Estimates, from a fitted model

Table. ML-estimated volume per atom [Å³ per atom].
Ge₂Se₃Tl₂ = 27.2
C₂NdP₂ = 17.40
Fe5NiH6W3O19 = 10.32
K2LiInCl6 = 25.4
Mg₀.₆Zn₀.₄Lu₂Se₄ = 25.6
BrO₄ScZn = 14.15
Ag₉F₄H₅IO₂Te = 15.32
Ag₃BTe₃ = 25.1
AgB₃H₂N₄ = 10.46
AuSi = 17.62
O₉Rb₂TeW₂ = 16.11
NaCaH3N2 = 12.07
B₉H₇I₂Mo = 13.23
S₄Tl₂Zn₃ = 22.5
CrNaO₄Ti = 11.06
BaDy₂Te₃.₄S₀.₆ = 33.4